- ScSn2S3 (P-3m1): ML-r2SCAN bulk modulus B 57 GPa
- RbLi3Mg2Zn2N4 (P1): ML-r²SCAN+rVV10 bulk modulus B 83 GPa